Machine-learning estimates, not calculations

R-3c LaCuO3(01-12) on Pm-3m ScPd3(110) by ML-predicted r²SCAN+rVV10 → W_sep 4.26 J/m2
P4/mmm NbRu(101) on P42/nmc ZrO2(100) by ML-predicted r²SCAN+rVV10 (remark: this method failed a lab check: work of separation) → W_sep 2.29 J/m2
Si (110) covered by Pt (110) by ML-predicted r²SCAN+rVV10 (remark: this method failed a lab check: work of separation) → W_sep 4.72 J/m2
Im-3m V(100) on I41/amd HfSiO4(110) by ML-predicted r²SCAN+rVV10 (remark: this method failed a lab check: work of separation) → W_sep 1.83 J/m2
ZnF2 (110) covered by NiGe (101) by ML-predicted r²SCAN+rVV10 (remark: this method failed a lab check: work of separation) → W_sep 0.55 J/m2
RuAl2 (111) covered by WB (001) by ML-predicted r²SCAN+rVV10 (remark: this method failed a lab check: work of separation) → W_sep 3.08 J/m2
CuPN2 (101) covered by FeAl3Si2 (001) by ML-predicted r²SCAN+rVV10 (remark: this method failed a lab check: work of separation) → W_sep 3.14 J/m2
WSi2 (101) covered by HfGe2 (001) by ML-predicted r²SCAN+rVV10 → W_sep 2.53 J/m2
Sc2C (01-11) covered by TiO (201) by ML-predicted r²SCAN+rVV10 → W_sep 2.01 J/m2
interface between Ru (0001) and ruthenium diboride-type OsB2 (210) by ML-predicted r²SCAN+rVV10 (remark: this method has passed no lab check, and failed one on pairs that react) → W_sep 4.26 J/m2
hexagonal C (0001) covered by LaMg (100) by ML-predicted r²SCAN+rVV10 → W_sep 1.14 J/m2
I4/mmm Pt2Si(101) on F-43m GaAs(111)A by ML-predicted r²SCAN+rVV10 (remark: this method failed a lab check: work of separation) → W_sep 1.85 J/m2